Estimates for ideal, clean interfaces

ML-predicted r2SCAN+rVV10 run on Nb2Se(100)/Nb6C5(11-1) finished: work of separation = 2.46 J/m²
ML-predicted r2SCAN+rVV10 run on P63/mmc Ti2GaC(10-10) on F-43m InAs(110) (remark: this method failed a lab check: work of separation) finished: work of separation = 1.23 J/m²
ML-predicted r2SCAN+rVV10 run on Tb(0001)/Li(110) finished: work of separation = 1.46 J/m²
ML-predicted r2SCAN+rVV10 run on Tb(0001)/B6As(01-12) (remark: this method failed a lab check: work of separation) finished: work of separation = 3.72 J/m²